* Lu3AsS2 in Immm: ML-r2SCAN+rVV10 compression modulus 103 GPa
* monolayer InSe on Os(10-10): ML-r2SCAN+rVV10 ideal work of separation (unrelaxed) 3.60 J/m²
* Al0.375Ga0.625As0.6875P0.3125/In0.25Al0.625Ga0.125As0.1875P0.8125 on InP(110): ML-HSE06 with spin–orbit coupling (remark: this method failed a lab check) valence band step from In0.25Al0.625Ga0.125As0.1875P0.8125 to Al0.375Ga0.625As0.6875P0.3125 0.34 eV
* interface between crystalline NiRh and a-ZrO2: ML-r2SCAN (remark: a learned potential made the glass; this method failed a lab check) effective metal work function 4.72 eV
* monoclinic Li2Ba2HfS5 in C2/m: ML-r2SCAN modulus of rigidity (G) 29.9 GPa
* amorphous Hf36Ta35Al23Mg6 oxide: ML-r2SCAN (remark: a learned potential made the glass) dielectric constant κ (static) 16.0
* orthorhombic PdSnS3 in Pbam: ML-HSE06 estimated energy gap 1.89 eV
* a-Zr0.63Ta0.24Ti0.13O2.12: ML-r2SCAN with HSE06's shift (remark: a learned potential made the glass; this method failed a lab check) estimated optical gap E_opt from Tauc extrapolation 4.52 eV
* a-SiO2/a-HfO2 heterostructure with a ternary oxide interlayer of 75 cation% B and 25 cation% Ag: ML-r2SCAN (remark: a learned potential made the glass; this method failed a lab check; the HfO2 is largely crystalline) V_th shift -0.624 V
* SrLa2Gd6Al9O26 in Ima2, Sr and Al on each other's sites, charge: 0: ML-r2SCAN ΔE for site exchange of a nearby atom pair 4.12 eV
* hexagonal Hf in P63/mmc, dilute limit of Ni doping: ML-r2SCAN dissolution energy from the elemental solute 0.69 eV
* Ru(0001)–orthorhombic perovskite-type CaZrO3(001) interface: ML-r2SCAN+rVV10 with HSE06 band edges barrier height Φ_Bn 1.89 eV
* monoclinic Cu4MgO3 in Pm: ML-r2SCAN plasma frequency ω_p 1.17 eV
* monolayer SnSe2/Bi(01-12) interface: ML-r2SCAN+rVV10 with HSE06 band edges (remark: this method failed a lab check) barrier height Φ_Bn 0.12 eV
* AuGeTe in Pca21: ML-r2SCAN+rVV10 compression modulus 77 GPa
* interface between Ti3V and a-Al2O3: ML-r2SCAN (remark: a learned potential made the glass; this method failed a lab check) effective metal work function 3.70 eV
* monoclinic Y2BiGaS6 in P21/m: ML-r2SCANh (remark: without LO-TO splitting) highest-frequency Γ mode without LO–TO splitting 393 cm⁻¹
* monoclinic BaAs2 in Pc, H at an interstitial site (H_{i}): ML-HSE06 (remark: further charges may be stable) charge-state transition level (+/0) referenced to the VBM 0.79 eV
* orthorhombic Ag2SeO4(011) covered by rhombohedral KTbS2(10-14): ML-r2SCAN+rVV10 with HSE06 band edges (remark: 4f levels left out) valence band step from Ag2SeO4 to KTbS2 0.95 eV
* rhombohedral Bi14Te13S8 in R-3, Te–S exchange defect, charge: 0: ML-r2SCAN ΔE for site exchange of a nearby atom pair 0.09 eV
* tetragonal In(101)/trigonal Ag2BaS2(10-11): ML-r2SCAN+rVV10 (remark: this method failed a lab check) ideal work of separation (W_sep) 0.68 J/m²
* Ba5Rh2Au in I4/mcm: ML-r2SCAN, from the Fermi surface mean plasma energy ħω_p 1.95 eV
* CdSSe (Se fraction 0.125)/In0.75Al0.25As0.625P0.375 heterojunction, strained to In0.8125Al0.1875As (001): ML-HSE06 with spin–orbit coupling (remark: this method failed a lab check) valence band step from In0.75Al0.25As0.625P0.375 to CdS0.875Se0.125 -0.97 eV
* Na(110)–zinc blende-type BP(110) interface: ML-r2SCAN+rVV10 with HSE06 band edges barrier height Φ_Bn 1.02 eV